DyRh2Ga2 [P4/nmm] by ML-r²SCAN → bulk modulus B0 141 GPa
(12-32)-oriented rhombohedral SnBiP2 surface [R-3m] by ML-r²SCAN → WF 4.32 eV
(10-10)-oriented hexagonal Nb4SiC2 surface [P63/mmc] by ML-r²SCAN → γ_surf 2.29 J m⁻²
AlAs0.6875P0.3125/In0.125Ga0.875As0.75Sb0.25 on AlAs0.75Sb0.25(001) by ML-HSE06 + spin-orbit coupling (remark: this method failed a lab check) → conduction band offset of the second layer with respect to the first layer -0.12 eV